Estimated by a model fitted to DFT

At the surrogate HSE06 level, the V_C-K_i complex in 4H-SiC shows a binding energy for E_F pinned at mid-gap of 0.97 eV.
At the ML-estimated HSE06 level, the nearest-neighbour pair of S substituting for O and interstitial Na in wurtzite ZnO in P63mc shows a E_B (neutral) of 0.11 eV.
According to ML-estimated HSE06, a complex of a La_Hf substitution and a F atom at an interstitial site in HfO2 in Pca21 has a binding energy (positive if they attract) (La_Hf(0) + F_i(0) → La_Hf–F_i(0)) of 1.44 eV.
According to ML-predicted HSE06, the Zn_Al-Zn_Al complex in 2H-AlN has a binding energy for E_F pinned at mid-gap of -0.6 eV.
At the ML-predicted HSE06 level, an extra O atom between lattice sites next to substitutional Ta on the Ca site in fluorite CaF2 shows a binding energy of the complex formed via Ta_Ca(-1) + O_i(-2) → Ta_Ca–O_i(-3) of -0.2 eV.
According to ML-predicted HSE06, an empty N lattice site directly beside the V_N defect in wurtzite GaN has a complex binding energy, v_N(0) + v_N(0) → v_N–v_N(0) of 1.07 eV.
According to estimated HSE06, the Be_Ga-Te_P complex in zinc-blende GaP in F-43m has a reaction energy gain for Be_Ga(-1) + Te_P(+1) → Be_Ga–Te_P(0) of 0.7 eV.
According to ML-HSE06, Si on Zr's site next to interstitial O in HfZrO4 in Pc (an ordered alloy) has a binding energy (Fermi level at the host's own trapped hole's level) of 0.54 eV.
According to estimated HSE06, Y on Si's site next to interstitial K in beta-Si3N4 in P63/m has a binding energy (attraction positive) for Y_Si(-1) + K_i(+1) → Y_Si–K_i(0) of 0.91 eV.
According to ML-HSE06, Mg on the Sc sublattice paired with Na on the Sc sublattice at nearest-neighbour distance in bixbyite Sc2O3 has a charge-neutral pair binding energy of 0.85 eV.
According to ML-estimated HSE06, a complex of substitutional Mg on the Zn site and substitutional Hf on the Zn site at nearest-neighbour separation in crystalline InGaZnO4, with Ga and Zn ordered in rows has a binding energy with the Fermi level at mid-gap of 0.08 eV.
At the estimated HSE06 level, gallium in place of one silicon atom beside calcium at a silicon site in zinc-blende SiGe (an ordered alloy) shows a binding energy of the pair in charge state -2 of -0.19 eV.
According to ML-HSE06, the Sb_Mg substitutional defect and the Al-on-Mg substitution side by side in B1 MgO has a defect-pair binding energy for Al_Mg(+1) + Sb_Mg(-1) + 2 e⁻ → Al_Mg–Sb_Mg(-2) of 1 eV.
According to estimated HSE06, the first-neighbour pair formed by the Mn interstitial and one Zr atom in an interstitial position in monoclinic ZrO2 in P21/c has a pair binding energy (Mn_i(0) + Zr_i(0) → Mn_i–Zr_i(0)) of 1.03 eV.
At the ML-predicted HSE06 level, the O vacancy beside Na in place of one In atom in bixbyite In2O3 shows a reaction energy gain for Na_In(0) + v_O(+2) → Na_In–v_O(+2) of 0.91 eV.
At the surrogate HSE06 level, a Cu_Si substitution next to a Hf_Si substitution in alpha-quartz SiO2 shows a binding energy, neutral complex from neutral partners of 0.79 eV.
According to surrogate HSE06, the 1NN complex of Mn occupying one In site with the Sc_In substitutional defect in In0.5Ga0.5As, with In and Ga in alternate (001) planes (the real alloy is mostly random) has a binding energy of the complex formed via Mn_In(-1) + Sc_In(0) → Mn_In–Sc_In(-1) of 0.01 eV.
According to surrogate HSE06, a C_As substitution next to a Li atom occupying a Ga site in zinc-blende GaAs in F-43m has a pair binding energy at total charge -3 of -0.72 eV.
At the ML-estimated HSE06 level, Pd on the Si sublattice and a single Zn atom replacing Si on neighbouring sites in silicon shows a binding energy, neutral complex from neutral partners of 1.97 eV.
At the surrogate HSE06 level, a single N interstitial with interstitial H as its nearest neighbour in diamond shows a binding energy (positive if they attract) (H_i(0) + N_i(-1) → H_i–N_i(-1)) of 2.3 eV.
At the ML-predicted HSE06 level, N on O's site next to Sr on Al's site in α-Al2O3 shows a binding energy (positive if they attract) (between neutral defects) of 1.72 eV.
According to surrogate HSE06, a complex of Sb in place of one Ga atom and a Cu_i interstitial in β-Ga2O3 has a binding energy evaluated at the conduction band's bottom of 0.56 eV.
At the ML-predicted HSE06 level, one Sb atom in place of a host Ge atom as a nearest neighbour of one Se atom in place of a host O atom in quartz-type GeO2 shows an energy gain upon Sb_Ge(0) + Se_O(0) → Sb_Ge–Se_O(0) of 0.47 eV.
At the surrogate HSE06 level, the Al_Ce-K_i pair in ceria (CeO2) in Fm-3m shows a stabilization energy of the pair in Al_Ce(-1) + K_i(+1) → Al_Ce–K_i(0) of 0.81 eV.